Estimates, from a fitted model

For each compound: ML-estimated Debye characteristic temperature [K]; ML-estimated incompressibility [GPa]
TaNbSi 407, 211
InHg2CuS4 201, 61
ZrNi2Ge 340, 157
Mo8Sn41 211, 70
LaSi2Sn4Rh 261, 83
SrCu2As1.7Sb0.3 229, 63
NdMn 198, 44.8
Tb0.95Hg0.05 168, 42.0
Pr6WO12 377, 134
LaCoO 284, 104
Cr0.77Ru0.23 489, 215
SmCu2Si2 (I4/mmm) 421, 111
Na0.5Al0.98Si1.5Ga0.014 423, 60
NbRuP 452, 238
Ca5AgPb3 206, 40.3
Na4As3 (Cmcm) 254, 25.9